Estimates, from a fitted model

Columns: ML-estimated bandgap [electron volts]; ML-estimated bulk modulus K [GPa]
RbI(SeO4)2, 3.73 24.1
CeY3Te6, 0.71 48.3
Ga1.9124Hf0.0876O3, 5.07 185
CdPd2Se3, 0.72 72
Li0.92Ag0.08FeMo2O8, 2.13 66
DyCuTeO, 2.12 82
Tl1.98Cs0.02S, 1.12 17.1
Ti0.1Bi1.9Te3, 0.20 34.6
Li2Cd3Te7O18, 3.85 44.8
LiCu2GaO3.9S0.1, 2.13 103
BaGa2SnTe6, 0.87 25.0
Cd2As2Se5, 1.70 34.8
Na0.35K0.65Se, 1.63 18.6
Zn3(PSe4)2 (space group #118), 2.20 36.9
Mn2V2O9, 1.58 65
Tl0.2K0.8SbP2S6, 2.63 19.8